{"formula": "Ti(TeO3)2", "sg": "Pa-3", "xc": "ML-r2SCAN", "maximum polar-mode LO frequency ωLO [cm-1]": 832}
{"formula": "Ca3As3N7", "sg": "P2/c", "xc": "ML-r2SCAN", "maximum polar-mode LO frequency ωLO [cm-1]": 993}
{"formula": "SrAs2O6", "sg": "P6_3/mcm", "xc": "ML-r2SCAN", "maximum polar-mode LO frequency ωLO [cm-1]": 769}
{"formula": "K2O", "sg": "R-3m", "xc": "ML-r2SCAN and r2SCAN+rVV10", "maximum polar-mode LO frequency ωLO [cm-1]": 375}
{"formula": "Ca4H6BrCl", "sg": "P-1", "xc": "ML-r2SCAN+rVV10 and r2SCAN", "maximum polar-mode LO frequency ωLO [cm-1]": 1209}
{"formula": "half-Heusler LiBeAs", "xc": "ML-r2SCAN", "maximum polar-mode LO frequency ωLO [cm-1]": 518}
{"formula": "CdIn2GeN4", "sg": "I-42m", "xc": "ML-r2SCAN", "maximum polar-mode LO frequency ωLO [cm-1]": 700}
{"formula": "Li3VOSe3", "sg": "P3", "xc": "ML-r2SCAN", "maximum polar-mode LO frequency ωLO [cm-1]": 876}
{"formula": "CaY2Th2Se8 (calcium yttrium thorium selenide)", "sg": "R-3m", "xc": "ML-r2SCAN+rVV10 and r2SCAN", "maximum polar-mode LO frequency ωLO [cm-1]": 251}
{"formula": "RbMnP (rubidium manganese phosphide)", "sg": "P4/nmm", "xc": "ML-r2SCAN+rVV10 and HSE06", "maximum polar-mode LO frequency ωLO [cm-1]": 311}
{"formula": "K3NaS2 (potassium sodium sulfide)", "sg": "R-3c", "xc": "ML-r2SCAN+rVV10 and r2SCAN", "maximum polar-mode LO frequency ωLO [cm-1]": 267}
{"formula": "Ca2W3O8 (calcium tungsten oxide)", "sg": "P-1", "xc": "ML-r2SCAN+U and HSE06", "maximum polar-mode LO frequency ωLO [cm-1]": 757}